Output of a DFT surrogate for possibly hypothetical materials:

Task: estimate the ML-r2SCAN meta-GGA result for rhombohedral Hf3Nb3Sn2 (R32).
Answer: shear modulus 29 GPa